Q: What does ML-r²SCAN give for the (100) surface of intermetallic BaAu₄Pd (space group Pmma, orthorhombic)?
A: The surface energy is 0.9 J/m².

Q: What does ML-r²SCAN give for the (0001) surface of cesium hexafluorostannate (space group P3̄m1, trigonal)?
A: The ionization potential is 8.3 eV.